Estimates, from a fitted model

The tabulated ML-estimated band gap of SiP2H16C6I2 is 4.15 eV.
The tabulated ML-estimated band gap of In0.98Al0.02Sb is 0.12 eV.
The tabulated ML-estimated band gap of Tl9Nd0.1Ce0.9Te6 is 0.04 eV.
The tabulated ML-estimated band gap of Se0.18Te0.82 is 0.48 eV.
The tabulated ML-estimated band gap of Li3B6IO10 [Pnma] is 5.78 eV.
The tabulated ML-estimated band gap of HoGaWO6 is 2.73 eV.
The tabulated ML-estimated band gap of AsTeI is 2.09 eV.
The tabulated ML-estimated band gap of La5Cu6.0135Li0.3165S7O4 is 2.31 eV.